Machine-learning estimates for possibly hypothetical materials (not simulated directly):

tetragonal Sr2CuO2(CO3) (I4/m, No. 87) by ML-r2SCAN and HSE06 -> electronic permittivity 3.54
Zr3Si2 on top of GaAs(110) by ML-r2SCAN with HSE06 band edges (remark: this method failed a lab check) -> electron barrier 0.51 eV
orthorhombic ordered Ga0.5Al0.5N (Pmc2_1, No. 26), F on the N site, defect formation energy minimized over growth conditions by ML-r2SCAN with HSE06 band edges (remark: further charges may be stable) -> formation energy with Fermi level in mid gap 2.32 eV
monoclinic Mg3PuSe2Cl6 (C2/m, No. 12) by ML-r2SCAN+rVV10 -> energy of formation -1.99 eV/atom
orthorhombic CaNdGe2Pt (Immm, No. 71) by ML-DFT-r2SCAN -> shear modulus 45.8 GPa
amorphous Si51Ta49 oxynitride with 8% N by ML-DFT-HSE06 (remark: a learned potential made the glass) -> estimated gap with tail states 4.17 eV
orthorhombic BiSbSeO6 (Pban, No. 50) by ML-r2SCAN+U (remark: without LO-TO splitting) -> top optical phonon 799 cm-1
tetragonal Hf2MnN2 (P4/nmm, No. 129) by ML-DFT-r2SCAN -> estimated band gap 0.00 eV